Estimates, from a fitted model

Columns: ML-estimated shear modulus [GPa]; ML-estimated Debye temperature [K]; ML-estimated energy of formation [eV/atom]; ML-estimated highest optical phonon frequency [cm⁻¹]
Br1 Cs1 F4 5.8 140 -1.71 547
CHf2Ru 91 330 -0.74 590
Hg1 Lu2 Se4 21.3 170 -1.50 216
Cr1 I1 O4 40.7 360 -1.20 831
Co1 Cr1 Fe1 83 460 -0.03 301
Cl7 K3 Sn1 6.6 170 -1.77 317
Sn₀.₁₅In₀.₈₅ (I4/mmm) 6.3 110 -0.04 113
Cr1 O6 Pt1 Ta1 105 490 -2.04 852
Cr9Sm10Ni 19.7 200 0.00 235
Ag3 Al1 F6 (P2₁/c) 18.8 250 -2.24 611
Ag2Pt3S4 (Fmmm) 22.8 190 -0.28 377
Ho2 Ir4 Tm1 55 220 -0.81 241
Br4 I1 Na1 O2 6.1 130 -0.60 631
Mn₀.₉₁Co₀.₀₉O 55 490 -1.94 427
SrV2H2O7 22.7 360 -2.27 2003
Al1 Hf4 N3 121 420 -1.54 553
C15 Cr4 Dy7 Rh9 70 380 -0.42 970
Mn(FeSi)2 95 550 -0.33 476
Bi1 O3 Yb1 52 310 -2.57 614
Cu1 Pt2 Zr1 82 310 -0.86 196
B2 Be1 O4 133 1100 -2.88 1310
C2 Mo1 Y1 112 550 -0.44 801
Cu3 Mg1 38.5 320 -0.09 285
As1 In1 S4 11.8 200 -0.35 421